Estimates for ideal, clean interfaces

crystal, method, remark, interfacial work of separation [J/m²]
tetragonal AgGaS2(101)/tetragonal Rb2HgO2(001) interface, estimated r2SCAN+rVV10, -, 0.29
hexagonal Ti2InN(10-10)/rhombohedral Y2C(0001) interface, estimated r2SCAN+rVV10, -, 1.52
scheelite CaWO4(001)/β-NaN3(01-12) interface, estimated r2SCAN+rVV10, -, 0.57
α-Ta(110)/rhombohedral AlF3(11-20) interface, estimated r2SCAN+rVV10, this method failed a lab check: work of separation, 0.79
cubic VN(100)/sodalite-type Ca4Al6O13(100) interface, estimated r2SCAN+rVV10, this method failed a lab check: work of separation, 0.91
cubic SrMg(111)/orthorhombic YGe3(001) interface, estimated r2SCAN+rVV10, -, 1.71
P4/mmm Sr2Nb5O9(001) on Fm-3m K2Te(110), estimated r2SCAN+rVV10, this method failed a lab check: work of separation, 0.65
cubic LaRh2(110)/orthorhombic BaPd(010) interface, estimated r2SCAN+rVV10, -, 1.73
hexagonal Nb2AlC(0001)/fcc Rh(100) interface, estimated r2SCAN+rVV10, -, 6.54
α-Al(111)/columbite MgNb2O6(100) interface, estimated r2SCAN+rVV10, this method failed a lab check: work of separation, 0.93
Fd-3m YNi2(100) on Pnma YAlO3(100), estimated r2SCAN+rVV10, this method failed a lab check: work of separation, 1.96
orthorhombic MoO3(100)/TiO2(112) (I41/amd) interface, estimated r2SCAN+rVV10, -, 0.56